Compound, Theory, Remark, Result
Ca2ZnN2 (001) covered by KLuS2 (0001), ML-r2SCAN+rVV10 with HSE06 band edges, -, valence offset (film less substrate) -0.33 eV
amorphous Ta0.53Mg0.47O0.88N0.61, ML-DFT (r2SCAN), a learned potential made the glass, static dielectric constant 18.5